Estimates, from a fitted model

# ML-estimated refractive index; ML-estimated volume per atom [Å³]; ML-estimated thermal conductivity k [W/mK]; ML-estimated bulk modulus [GPa]; ML-estimated Debye temperature [kelvin]
Cl₂CuO₂: 2.1, 17.79, 2.5, 23.5, 229
CaLi₂O₄Ti: 2.0, 10.46, 3.3, 98, 630
SrTm2MnNi2O8: 2.2, 11.30, 2.0, 156, 440
Nd₂S₅Si: 2.6, 22.1, 1.4, 67, 304
GdO₃Tm: 2.0, 14.01, 2.4, 151, 400
Zn₀.₉₈₆Te₀.₇₅₅Sb₀.₂₅₆₄As₀.₀₀₂₆: 3.0, 28.0, 4.8, 51, 235
B₃H₁₂Na₃O₁₉Zn₄ (R3c): 1.6, 9.75, 1.5, 43.7, 396
AgO₂P: 1.9, 13.95, 1.3, 41.2, 255
CaCs₂O₄Si: 1.7, 18.63, 1.1, 55, 279
Hg3BrO2F (C2/m): 2.2, 18.45, 0.9, 63, 136
Rb5Ca4H13: 1.7, 19.77, 3.3, 22.1, 312
Dy2GeSeO4 (Pbcm): 2.2, 14.77, 2.2, 121, 354
Ge₃Na₂S₉Ti: 2.4, 22.8, 1.0, 26.9, 254
Na(NH3)NH2: 1.5, 9.74, 3.2, 14.0, 391
YH2ClO2: 1.8, 11.84, 2.3, 66, 419
Br₆FeK₃Rb (R3̄c): 1.7, 33.2, 0.65, 15.8, 156
As₂Ca₂Zn: 3.2, 23.9, 2.1, 53, 326
F₃H₂O₂SbSr: 1.6, 13.15, 1.0, 40.0, 283
NH4ZnF3: 1.5, 8.72, 1.9, 31.3, 387
CdSb₂Sn: 3.3, 33.9, 3.4, 47.9, 197
Al₀.₁In₀.₉N (P6₃mc): 2.7, 14.90, 26, 135, 407
CsIn(MoO4)2 (P2/c): 1.8, 19.17, 2.1, 26.1, 234
AlTe₂Tl (I4̄2d): 3.3, 31.0, 0.62, 23.2, 151
Ag2MnS2O14H12: 1.6, 9.89, 1.0, 34.6, 296
O₃Rb₃Rh: 1.8, 21.8, 1.1, 30.8, 198
GeZnPbO4: 2.0, 14.85, 1.7, 67, 286
AlKO₄Ti (Imma): 1.8, 14.28, 2.7, 74, 491
Ga₂P₄Sr₃: 3.0, 25.0, 2.2, 53, 309
Rb2PtBr6: 2.1, 31.6, 0.65, 13.9, 124
Al₁₀B₁₂O₄₁Sr₈: 1.6, 13.03, 3.2, 85, 451
BaNa₂O₈S₂: 1.6, 13.33, 1.6, 45.9, 378
CdI: 2.5, 33.8, 0.74, 20.0, 123